Estimates for ideal, clean interfaces

We ran ML-r2SCAN+rVV10 on I4/mcm CoSn2(110) grown on I-42m V3S(101) and found that its work of separation is 2.81 J/m².

We ran ML-r2SCAN+rVV10 on Pm-3m SrHg(100) grown on Fm-3m Na2S(111) (remark: this method failed a lab check: work of separation) and found that its work of separation is 0.48 J/m².

When P4/mmm NbIr(100) grown on P4_2/mnm IrO2(100) is calculated with ML-r2SCAN+rVV10, the work of separation is 5.3 J/m².

When Pm-3m Pd3Sn(100) grown on Pm-3m SrHg(100) is calculated with ML-r2SCAN+rVV10, the work of separation is 2.81 J/m².

When Pnma TiSi(110) grown on P4/nmm Ba2OTe(001) is calculated with ML-r2SCAN+rVV10 (remark: this method failed a lab check: work of separation), the work of separation is 0.82 J/m².

When P6_3/mmc YSF(10-10) grown on F-43m AlP(110) is calculated with ML-r2SCAN+rVV10, the work of separation is 0.94 J/m².

When P-6m2 TaN(11-20) grown on R-3m KLuS2(0001) is calculated with ML-r2SCAN+rVV10 (remark: this method failed a lab check: work of separation), the work of separation is 0.3 J/m².

When Fm-3m YPo(100) on I41/amd Mg2NF(001) is calculated with ML-r2SCAN+rVV10 (remark: this method failed a lab check: work of separation), the work of separation is 0.71 J/m².

We ran ML-r2SCAN+rVV10 on Pm-3m ScAl3(100) on Pnma CsPbBr3(010) (remark: this method failed a lab check: work of separation) and found that its work of separation is 0.96 J/m².

We ran ML-r2SCAN+rVV10 on P2/c Lu2WO6(100) on Pca21 ZrO2(210) and found that its work of separation is 1.88 J/m².

We ran ML-r2SCAN+rVV10 on Pm-3m Ca3PN(100) grown on P-42_1m BaS3(001) and found that its work of separation is 1.4 J/m².

When P-4m2 InGaAs2(001) [zincblende (100)] grown on P6_3/mmc YCuO2(11-22) is calculated with ML-r2SCAN+rVV10, the work of separation is 1.06 J/m².

We ran ML-r2SCAN+rVV10 on Pm-3m TiRe(110) grown on Pmc2_1 AlGaN2(100) [wurtzite (11-20)] (remark: this method failed a lab check: work of separation) and found that its work of separation is 3.13 J/m².

We ran ML-r2SCAN+rVV10 on I4/mcm Hf2Si(211) grown on P6_3/mmc NiAs(10-11) and found that its work of separation is 3.57 J/m².

We ran ML-r2SCAN+rVV10 on P4/nmm ZrS(001) grown on Im-3m W(110) and found that its work of separation is 2.14 J/m².

When Fm-3m Au(110) grown on I-42d SiO2(100) is calculated with ML-r2SCAN+rVV10 (remark: this method failed a lab check: work of separation), the work of separation is 1.6 J/m².

When P6/mmm SrAg5(10-10) grown on Fm-3m NdTe(100) is calculated with ML-r2SCAN+rVV10, the work of separation is 1.1 J/m².

We ran ML-r2SCAN+rVV10 on P-4m2 AlInAs2(100) [zincblende (110)] grown on Fdd2 Ba3P4(110) and found that its work of separation is 0.75 J/m².

We ran ML-r2SCAN+rVV10 on P2_13 PdGa(100) grown on C2/c LiTa3O8(010) (remark: this method failed a lab check: work of separation) and found that its work of separation is 1.11 J/m².

When P4_2/mnm MgF2(110) grown on Fm-3m RbCl(110) is calculated with ML-r2SCAN+rVV10, the work of separation is 0.61 J/m².

We ran ML-r2SCAN+rVV10 on I4/m Ti4O5(101) grown on R-3m YOF(0001) (remark: this method failed a lab check: work of separation) and found that its work of separation is 1.33 J/m².

We ran ML-r2SCAN+rVV10 on Fm-3m Al(100) grown on Pmmn RuB2(110) and found that its work of separation is 2.98 J/m².

When I4_1/amd YSi2(001) grown on Fd-3m LaRh2(111) is calculated with ML-r2SCAN+rVV10, the work of separation is 3.31 J/m².

When P4/mmm FePt(101) grown on Pm-3m TlBr(100) is calculated with ML-r2SCAN+rVV10 (remark: this method failed a lab check: work of separation), the work of separation is 0.49 J/m².